Machine-learning estimates for known or invented materials (not first-principles results):

[ML-r²SCAN] Zn₁₆S₁₅ in I4̄3m, cubic: absolute value of the hydrostatic piezoelectric modulus dh = 0.00 pC/N
[ML-r²SCAN+rVV10 and r²SCAN] MgZnGeTe4 in I-4: absolute value of the hydrostatic piezoelectric modulus dh = 0.00 pC/N